Estimated by a model fitted to DFT

Calculations on the ($\mathrm{S_{O}}$ + $\mathrm{Na_{Hf}}$) complex in monoclinic hafnium oxide with surrogate HSE06 yield a binding energy of the complex for E$_{F}$ = E$_{v}$ + E$_{g}$/2 (energy cost of separating the pair) of 1.02 eV.

Calculations on the ($\mathrm{N_{i}}$ + $\mathrm{C_{O}}$) complex in alpha-alumina (space group R-3c) with ML-HSE06 yield a binding energy of the complex for E$_{F}$ = E$_{v}$ + E$_{g}$/2 (energy cost of separating the pair) of 2.05 eV.

Calculations on Be on Zr's site next to Mg on Zr's site in monoclinic ZrO2 (space group P21/c) with ML-estimated HSE06 yield a binding energy of the complex for $\mathrm{Be_{Zr}}$[2-] + $\mathrm{Mg_{Zr}}$[2-] → ($\mathrm{Be_{Zr}}$–$\mathrm{Mg_{Zr}}$)[4-] (energy cost of separating the pair) of -0.42 eV.

Calculations on C-vacancy-assisted migration of C-site Co in 3C-silicon carbide (charge state 0) with ML-estimated HSE06 yield a migration barrier of 5.01 eV.

With estimated r2SCAN, we obtain for Pd hopping between interstitial positions in β-gallium oxide (charge state 0) a migration barrier of 0.33 eV.

With ML-predicted HSE06, we obtain for the ($\mathrm{Se_{Si}}$ + $\mathrm{Ga_{Si}}$) complex in silicon (Si) a binding energy of the complex for neutral defects (energy cost of separating the pair) of 1.89 eV.

With estimated HSE06, we obtain for the ($\mathrm{V_{Ga}}$ + $\mathrm{P_{Ga}}$) complex in gallium nitride (GaN) a binding energy of the complex for neutral defects (energy cost of separating the pair) of 5.27 eV.